Approximate values: calculated results with some random noise added.

If you need the metastable acceptor level (0/-1) below E_c for a defect pair of an Al monovacancy and a Si-for-Al substitution in rhombohedral LaAlO3 (R-3c, no. 167) (remark: the host may rearrange around Si_Al–v_Al(0)), approximate HSE06 hybrid DFT gives about 3.94 eV.
With the approximate r²SCAN+rVV10 with HSE06 band edges functional, the CBM of the film relative to the substrate for Sr2Ta2O7(010) (Cmcm)/Tb2O2Te(103) (I4/mmm) (remark: 4f levels left out) works out to -1.51 eV.
Turning to a vacancy of O next to a vacancy of Ti in tetragonal SrTiO3 (I4/mcm) (remark: sensitive to the host's soft mode; the perfect host can distort, which the reference lacks; the host may rearrange around v_O–v_Ti(+1)), the approximate HSE06 hybrid DFT transition level (+1/-2) below E_c amounts to 2.09 eV.
Within the approximate r2SCAN meta-GGA approximation, the E_mig along [0 0 1] for Co interstitial migration in zircon-type ZrSiO4 (I4_1/amd, no. 141, charge state +3) (remark: At the highest saddle the closed shell isn't the lowest electronic state; If the spin changes on the way, to 4 unpaired electrons, the barrier in r2SCAN could be as low as 1.07 eV; If the spin changes on the way, to 4 unpaired electrons, the barrier in HSE06 could be as low as 0.86 eV; If the spin changes on the way, to 2 unpaired electrons, the barrier in r2SCAN in the smaller cell could be as low as 1.23 eV) takes the value 1.62 eV.
For migration of the S_Si–V_Si pair in 4H-SiC (P6_3mc, no. 186, charge state +1, unpaired electrons: 1), approximate r2SCAN meta-GGA gives the activation barrier for 3D migration (upper bound) as 6.6 eV.
Within approximate HSE06 hybrid DFT, the donor level (+1/0) above E_v for a defect pair of a substitutional Bi atom and a substitutional Bi atom in diamond cubic Si (Fd-3m, no. 227) comes to about 0.50 eV.
The approximate r²SCAN+rVV10 result for the interfacial work of separation of P6422 TaSi2(10-11) on Cmcm InPO4(011) (remark: this method failed a lab check: work of separation) is 1.9 J m-2.
Note on a defect pair of a Mg-for-Zr substitution and a Ge-for-Zr substitution in monoclinic ZrO2 (P2_1/c, no. 14): metastable triple acceptor level (-2/-3) above E_v with approximate r2SCAN meta-GGA is about 3.57 eV.
[approximate r2SCAN meta-GGA] The ΔE (substituting for Al in bulk In0.5Al0.5As, relative to the main interface site) for the Mn-for-Al or Mn-for-In substitution at the heterointerface of In0.5Al0.5As on (001)-oriented InP (1.43×10¹⁴ per cm²) is 0.00 eV.
When a defect pair of a C-for-O substitution and a C-for-O substitution in quartz (SiO2) (P3_221, no. 154) (remark: the host may rearrange around C_O–C_O(+2)) is treated with approximate HSE06 hybrid DFT, the transition level (+2/0) above E_v is about 1.4 eV.
The table lists the approximate r2SCAN meta-GGA double donor level (+2/+1) above E_v for a defect pair of an interstitial Cu atom and a Si-for-Hf substitution in m-HfO2 as about 1.43 eV.
Note on P at void site 1 (neighbors: 1 Ti, 3 Ge, 3 Si) in the film of an a-Ti0.50(Si,Ge)0.50/Si0.5Ge0.5 contact (wide sample 3): electron SBH shift with approximate r²SCAN (VASP, unrelaxed) is about -0.10 eV.
For CuAlS2(101) (I-42d)/BaSrTi2O6(100) (I4mm) [perovskite (110)], we find the approximate r²SCAN+rVV10 with HSE06 band edges CBM of the film relative to the substrate to be 2.7 eV.
Approximate HSE06 hybrid DFT metastable transition level (+7/+6) above E_v for a defect pair of a Si-for-Zr substitution and a N-for-O substitution in monoclinic ZrO2 (P2_1/c, no. 14) (remark: the host may rearrange around N_O–Si_Zr(+7); N_O–Si_Zr(+7) may not be converged): 1.5 eV.
For the O interstitial at the interface between GaP and the Si(001) substrate (1.69×10¹⁴ per cm²), the band offset shift (GaP − Si) at the approximate HSE06 hybrid DFT level of theory is about 0.06 eV.
Approximate HSE06 hybrid DFT puts the highest TS energy among impurity hops for migration of the Ge_Ga–V_Ga pair in β-Ga2O3 (C2/m, no. 12, charge state -2) at 3.03 eV.
The value we adopt for the approximate HSE06 hybrid DFT complex binding energy (Fermi level at the conduction band minimum, isolated defects minus complex) of a defect pair of a P-on-In antisite and a Mg-for-In substitution in zinc-blende InP is 0.2 eV.
In this work, the segregation energy E_seg from the bulk for the phosphorus impurity occupying silicon site 1 in plane 4, surrounded by 4 Si, at an amorphous Co0.50Si0.50 contact on silicon (sample 3) at the approximate HSE06+SOC level is about -1.00 eV.
